Surrogate-model predictions

Compound; Theory; Remark; Interfacial work of separation [J/m^2]
Cu₂HgGeS₄(001) deposited on PbS(100); ML-r2SCAN+rVV10; -; 0.5
MgPd(111) deposited on Ti₅Al₂C₃(0001); ML-r2SCAN+rVV10; -; 3.45
Hf₃Te₂(001) deposited on PtSn(101̄0); ML-r2SCAN+rVV10; -; 0.48
TaN(101̄0) [P6̄2m] deposited on ScNbO₄(010); ML-r2SCAN+rVV10; this method failed a lab check: work of separation; 2.73
TiN(100) deposited on CaH₂(011); ML-r2SCAN+rVV10; this method failed a lab check: work of separation; 1.25
NdCd(100) deposited on TiGa₃(112); ML-r2SCAN+rVV10; -; 2.32
BeAl₂O₄(100) deposited on ZnCN₂(100); ML-r2SCAN+rVV10; -; 1.57
FeSn(0001) deposited on AgI(111)B; ML-r2SCAN+rVV10; this method failed a lab check: work of separation; 1.17
TiCoSb(110) deposited on Lu₂WO₆(001); ML-r2SCAN+rVV10; -; 1.8
fcc Co(100) deposited on Pb(110); ML-r2SCAN+rVV10; -; 2.33
Pnnm CaBr2(110) on P-3m1 Nd2O2S(0001); ML-r2SCAN+rVV10; -; 0.36
Ag₃Sn(001) deposited on SnSe(111) [Cmcm]; ML-r2SCAN+rVV10; this method failed a lab check: work of separation; 0.69